CoAu₅ (space group Cm)
functional: ML-r2SCAN meta-GGA
ΔHf: 0.11 eV per atom

NbIrMn (space group Imma)
functional: ML-r2SCAN meta-GGA
ΔHf: -0.39 eV per atom

Ta₆PtGe₂ (space group Cmm2)
functional: ML-r2SCAN meta-GGA
ΔHf: -0.40 eV per atom

La₃Br₃Cl₄ (space group I4̄3d)
functional: ML-r2SCAN+rVV10
ΔHf: -2.49 eV per atom